Output of a DFT surrogate for possibly hypothetical materials

We ran ML-DFT (r2SCAN) on Np₂LaO₈ [No. 8] and found that its spin-orbit-corrected formation energy per atom is -3.08 eV/atom.
We ran ML-DFT (r2SCAN) on CuPd₆Ba₂Sb [No. 148] and found that its spin-orbit-corrected formation energy per atom is -0.51 eV/atom.